Estimated by a model fitted to DFT

1. rhombohedral Ni3C (01-12)/hexagonal WC (11-20) junction: estimated r2SCAN+rVV10 work of separation 4.51 J/m²
2. oP10-CrB4 (100)/orthorhombic BaTiO3 (010) junction: estimated r2SCAN+rVV10 (remark: this method failed a lab check: work of separation) work of separation 2.4 J/m²
3. Cr (110) coating on fluorite-type CaF2 (110): estimated r2SCAN+rVV10 (remark: this method failed a lab check: a work of adhesion's change between two substrates) work of separation 0.84 J/m²
4. fcc Pt (100)/tetragonal LaCuOSe (101) junction: estimated r2SCAN+rVV10 (remark: this method failed a lab check: work of separation) work of separation 1.95 J/m²
5. orthorhombic Nb2B3 (010)/orthorhombic Pd3S (001) junction: estimated r2SCAN+rVV10 work of separation 3.98 J/m²
6. Pm-3m ZrRu(111) on Pnma CoB(001): estimated r2SCAN+rVV10 work of separation 4.47 J/m²
7. P42/mnm CrO2(100) on P-62m NaO(10-10): estimated r2SCAN+rVV10 (remark: this method failed a lab check: work of separation) work of separation 1.79 J/m²
8. SnSe (010) [Cmcm]/orthorhombic YCuS2 (100) junction: estimated r2SCAN+rVV10 work of separation 0.37 J/m²
9. orthorhombic IrGe (001)/hexagonal WSe2 (0001) junction: estimated r2SCAN+rVV10 (remark: this method failed a lab check: work of separation) work of separation 0.5 J/m²
10. Pm-3m ScPt(110) on Fm-3m Tl2PtCl6(110): estimated r2SCAN+rVV10 (remark: this method failed a lab check: work of separation) work of separation 1.73 J/m²
11. hexagonal Ta2GaC (0001)/rhombohedral Al2O3 (0001) junction: estimated r2SCAN+rVV10 (remark: this method failed a lab check: work of separation) work of separation 1.46 J/m²
12. CoAl (110) coating on V-terminated cubic perovskite-type SrVO3 (001): estimated r2SCAN+rVV10 (remark: this method has passed no lab check, and failed one on pairs that react) work of separation 1.64 J/m²
13. P63/mmc Co(10-11) on P4/nmm ZrSiSe(001): estimated r2SCAN+rVV10 work of separation 1.44 J/m²
14. tetragonal Mo5Ge3 (100)/cubic TiRu (100) junction: estimated r2SCAN+rVV10 work of separation 3.47 J/m²
15. orthorhombic CaNb2O4 (010)/antifluorite K2S (111) junction: estimated r2SCAN+rVV10 work of separation 1.02 J/m²
16. P-6m2 NbN(10-11) on P63/mmc MnTe(10-12): estimated r2SCAN+rVV10 (remark: this method failed a lab check: work of separation) work of separation 1.97 J/m²
17. Ni (111) coating on X1 oxyorthosilicate-type La2SiO5 (−101): estimated r2SCAN+rVV10 (remark: this method failed a lab check: a work of adhesion's change between two substrates) work of separation 1.24 J/m²
18. Fd-3m Fe3O4(110) on Fm-3m Li2Se(110): estimated r2SCAN+rVV10 (remark: this method failed a lab check: work of separation) work of separation 1.4 J/m²
19. orthorhombic ZrSi (010)/rhombohedral AgInO2 (01-12) junction: estimated r2SCAN+rVV10 (remark: this method failed a lab check: work of separation) work of separation 1.43 J/m²
20. cubic ScB12 (110)/C15 HfMo2 (110) junction: estimated r2SCAN+rVV10 work of separation 5.68 J/m²
21. P42/mnm SnO2(110) on Pnma Ca2Si(100): estimated r2SCAN+rVV10 work of separation 1.82 J/m²
22. cubic ScSb (100)/orthorhombic Ni3B (010) junction: estimated r2SCAN+rVV10 work of separation 2.83 J/m²
23. orthorhombic BaAu2P4 (011)/monoclinic PbTi3O7 (001) junction: estimated r2SCAN+rVV10 work of separation 0.97 J/m²
24. Pt3Sn (111) coating on TiO2 (100) (rutile type): estimated r2SCAN+rVV10 (remark: this method failed a lab check: a work of adhesion's change between two substrates) work of separation 0.55 J/m²
25. cubic LaB6 (111)/B27-TiB (101) junction: estimated r2SCAN+rVV10 work of separation 2.9 J/m²
26. I4/mcm Hf2Si(211) on P-3m1 MgI2(0001): estimated r2SCAN+rVV10 (remark: this method failed a lab check: work of separation) work of separation 0.35 J/m²
27. D0a TaNi3 (001)/rhombohedral CdCN2 (11-20) junction: estimated r2SCAN+rVV10 (remark: this method failed a lab check: work of separation) work of separation 1.48 J/m²
28. hexagonal Ni3N (10-11)/rhombohedral GeTe (11-20) junction: estimated r2SCAN+rVV10 (remark: this method failed a lab check: work of separation) work of separation 2.67 J/m²
29. F-43m CuBr(111)A on Fm-3m Li3Sb(111): estimated r2SCAN+rVV10 work of separation 0.74 J/m²
30. orthorhombic YSi (010)/cubic HoTl (110) junction: estimated r2SCAN+rVV10 work of separation 1.74 J/m²
31. orthorhombic Ba3P4 (010)/orthorhombic LiC (101) junction: estimated r2SCAN+rVV10 work of separation 0.58 J/m²
32. Pm-3m TaIr3(111) on Cmcm CaPtO3(001): estimated r2SCAN+rVV10 (remark: this method failed a lab check: work of separation) work of separation 2.22 J/m²